Estimated by a model fitted to DFT

ML-r2SCAN+rVV10 predicts that Pm-3m HfRu(111) on Pa-3 PdSb2(111) has an interfacial work of separation of 3.88 J/m². ML-r2SCAN+rVV10 gives cubic C (111) deposited on trigonal CaMg$_2$N$_2$ (0001) an interfacial work of separation of 1.84 J/m². ML-r2SCAN+rVV10 gives orthorhombic Ru$_5$Si$_3$ (100) deposited on monoclinic Y$_2$SiO$_5$ (11$\bar{1}$) (remark: this method failed a lab check: work of separation) an interfacial work of separation of 1.75 J/m². ML-r2SCAN+rVV10 predicts that cubic FeCo (110) deposited on monoclinic TiO (201) has an interfacial work of separation of 3.35 J/m². ML-r2SCAN+rVV10 gives cubic KBr (110) deposited on cubic C (111) an interfacial work of separation of 0.39 J/m². ML-r2SCAN+rVV10 gives cubic Mo$_3$Ga (110) deposited on CsCl-type TbZn (110) an interfacial work of separation of 3.75 J/m². ML-r2SCAN+rVV10 gives perovskite Ti$_3$AlC (111) deposited on tetragonal TaMoN (001) an interfacial work of separation of 2.85 J/m². ML-r2SCAN+rVV10 predicts that hexagonal Mo$_2$GaC (0001) deposited on cubic LaS (100) has an interfacial work of separation of 2.25 J/m². ML-r2SCAN+rVV10 predicts that monoclinic TaSe$_3$ (10$\bar{1}$) deposited on trigonal MgI$_2$ (0001) (remark: this method failed a lab check: work of separation) has an interfacial work of separation of 0.18 J/m². ML-r2SCAN+rVV10 gives kagome CoSn (0001) deposited on tetragonal BaO$_2$ (001) (remark: this method failed a lab check: work of separation) an interfacial work of separation of 0.62 J/m². ML-r2SCAN+rVV10 gives tetragonal HfH$_2$ (101) deposited on tetragonal Nb$_3$Si (110) an interfacial work of separation of 3.33 J/m². ML-r2SCAN+rVV10 predicts that I4/mmm In(110) on Fm-3m NaH(100) (remark: this method failed a lab check: work of separation) has an interfacial work of separation of 0.42 J/m². ML-r2SCAN+rVV10 gives β′-TaRu (101) deposited on fcc Ni (100) an interfacial work of separation of 4.92 J/m². ML-r2SCAN+rVV10 predicts that tetragonal Mn$_2$Au (110) deposited on β-TeO$_3$ (0001) (remark: this method failed a lab check: work of separation) has an interfacial work of separation of 4.68 J/m². ML-r2SCAN+rVV10 predicts that rhombohedral ZnSnO$_3$ (11$\bar{2}$0) deposited on trigonal Te (10$\bar{1}$0) has an interfacial work of separation of 0.39 J/m². ML-r2SCAN+rVV10 predicts that cubic ZrO$_2$ (110) deposited on cubic GeTe (110) has an interfacial work of separation of 0.83 J/m². ML-r2SCAN+rVV10 predicts that cubic HfB$_{12}$ (100) deposited on cubic Nb$_3$Al$_2$C (100) has an interfacial work of separation of 4.38 J/m². ML-r2SCAN+rVV10 predicts that cubic MgAg (110) deposited on cubic OsSi (110) (remark: this method failed a lab check: work of separation) has an interfacial work of separation of 2.86 J/m². ML-r2SCAN+rVV10 predicts that Fm-3m BaS(100) on I-42d CuBS2(101) has an interfacial work of separation of 0.97 J/m². ML-r2SCAN+rVV10 gives Fm-3m CdO(100) on Pnma SrCO3(101) an interfacial work of separation of 0.61 J/m². ML-r2SCAN+rVV10 predicts that orthorhombic RuGa$_2$ (010) deposited on trigonal Ge$_2$Sb$_2$Te$_5$ (0001) has an interfacial work of separation of 0.99 J/m². ML-r2SCAN+rVV10 gives Pm-3m Po(100) on Fm-3m Au(100) an interfacial work of separation of 1.31 J/m². ML-r2SCAN+rVV10 gives monoclinic TaON (100) deposited on tetragonal Ba$_4$Sb$_2$O (001) an interfacial work of separation of 0.97 J/m². ML-r2SCAN+rVV10 predicts that cubic ZrIr$_3$ (111) deposited on monoclinic NbTe$_2$ (10$\bar{1}$) has an interfacial work of separation of 1.83 J/m². ML-r2SCAN+rVV10 gives P-6m2 WN(10-10) on Fm-3m GeTe(110) (remark: this method failed a lab check: work of separation) an interfacial work of separation of 0.6 J/m². ML-r2SCAN+rVV10 gives the Rh (001)–Ni$_2$B (101) interface (remark: this method has passed no lab check, and failed one on pairs that react) an interfacial work of separation of 4.61 J/m². ML-r2SCAN+rVV10 predicts that tetragonal TiH$_2$ (112) deposited on cubic CsH (110) (remark: this method failed a lab check: work of separation) has an interfacial work of separation of 1.02 J/m². ML-r2SCAN+rVV10 gives cubic LaCd (100) deposited on B$_{27}$-TiB (210) an interfacial work of separation of 2.57 J/m². ML-r2SCAN+rVV10 gives orthorhombic Co$_2$Si (001) deposited on tetragonal ZrSiS (001) an interfacial work of separation of 1.51 J/m². ML-r2SCAN+rVV10 gives monoclinic Nb$_2$Se$_3$ (10$\bar{1}$) deposited on tetragonal CuInS$_2$ (110) (remark: this method failed a lab check: work of separation) an interfacial work of separation of 0.39 J/m². ML-r2SCAN+rVV10 predicts that C2/m Sr2Ru3O10(10-1) on I-42d ZnSnP2(100) (remark: this method failed a lab check: work of separation) has an interfacial work of separation of 1.66 J/m². ML-r2SCAN+rVV10 predicts that the Cd (0001)–WSi$_2$ (101) interface (remark: this method has passed no lab check, and failed one on pairs that react) has an interfacial work of separation of 1.51 J/m².